Surrogate-model predictions for real and hypothetical materials (not first-principles results).

With ML-r²SCAN+rVV10, we obtain for amorphous (Sc2O3)0.56(Lu2O3)0.44 (remark: a learned potential made the glass) a ΔEf of -3.76 eV per atom.
With ML-DFT-r2SCAN, we obtain for Ti10CdSb4 (space group P4/mmm) an electrical resistivity at 300 K of 68 μΩ cm.
With an ML model of a dielectric-dependent hybrid + SOC, we obtain for the β-Al0.5Ga1.5O3–β-Al0.75In0.25GaO3 heterointerface, strained to β-AlGaO3 (−201) (remark: this method failed a lab check) a ΔEv (β-Al0.5Ga1.5O3 relative to β-Al0.75In0.25GaO3) of -0.15 eV.
Calculations on an isolated Sr solute atom in Zr (space group Im-3m) with ML-DFT-r2SCAN yield a heat of solution ΔH_sol from the pure element of 1.83 eV.